Estimated by a model fitted to DFT

With estimated HSE06 hybrid DFT, we obtain for H hopping between interstitial positions in germanium dioxide (GeO2) (P3_121, #152) (α-quartz, q = -1) a migration barrier of 0.56 eV. With estimated r2SCAN meta-GGA, we obtain for Y migration by the interstitial mechanism in Ga2O3 (C2/m) (β-phase, charge +3) a migration barrier of 1.05 eV. Calculations on Se migration by the vacancy mechanism in Si (Fd-3m) (diamond-cubic, on Si's site, paired with a vacancy of Si, charge +2) with estimated r2SCAN meta-GGA yield a migration barrier of 2.03 eV. Calculations on Bi hopping between interstitial positions in silicon carbide (SiC) (F-43m, #216) (3C, q = +5) with ML-r2SCAN meta-GGA yield a migration barrier of 4.65 eV. With ML-r2SCAN meta-GGA, we obtain for Cu migration by the vacancy mechanism in ZrN (Fm-3m) (rock-salt, on N's site, paired with a vacancy of N) a migration barrier of 3.56 eV. Calculations on Te hopping between interstitial positions in aluminum arsenide (AlAs) (q = -2) with ML-predicted HSE06 hybrid DFT yield a migration barrier of 1.2 eV. With ML-estimated HSE06 hybrid DFT, we obtain for Pd hopping between interstitial positions in zinc telluride (ZnTe) (q = 0) a migration barrier of 0.33 eV. With estimated HSE06 hybrid DFT, we obtain for Bi hopping between interstitial positions in disilicon dinitride oxide (Si2N2O) (Cmc2_1, #36) (orthorhombic, q = +1) a migration barrier of 0.91 eV. Calculations on Pd hopping between interstitial positions in zirconia (ZrO2) (P4_2/nmc, #137) (tetragonal, q = +2) with ML-estimated r2SCAN meta-GGA yield a migration barrier of 2.28 eV. With ML-predicted HSE06 hybrid DFT, we obtain for Ag migration by the interstitial mechanism in Al2O3 (C2/m) (θ-phase, charge 0) a migration barrier of 0.16 eV. Calculations on He hopping between interstitial positions in platinum (Pt) with ML-r2SCAN meta-GGA yield a migration barrier of 0.64 eV. Calculations on As hopping between interstitial positions in yttrium fluoride (YF3) (Pnma, #62) (orthorhombic, q = +3) with surrogate HSE06 hybrid DFT yield a migration barrier of 1.73 eV. Calculations on vacancy-mediated Ta diffusion on the Cd sublattice in cadmium telluride (CdTe) (q = +1) with ML-estimated r2SCAN meta-GGA yield a migration barrier of 1.74 eV. With surrogate r2SCAN meta-GGA, we obtain for vacancy-mediated Ti diffusion on the Si sublattice in cobalt disilicide (CoSi2) (Fm-3m, #225) (fluorite-type) a migration barrier of 1.99 eV. With ML-predicted r2SCAN meta-GGA, we obtain for vacancy-mediated Se diffusion on the O sublattice in strontium titanate (SrTiO3) (I4/mcm, #140) (tetragonal, q = +2) a migration barrier of 1.18 eV. With estimated HSE06 hybrid DFT, we obtain for P migration by the interstitial mechanism in Y2O3 (Ia-3) (bixbyite, charge +1) a migration barrier of 1.51 eV.